# Approximate values from a learned model for possibly hypothetical materials

We ran ML-r²SCAN on a CuS/Si(110) Schottky junction and found that its interface energy is 0.16 J/m².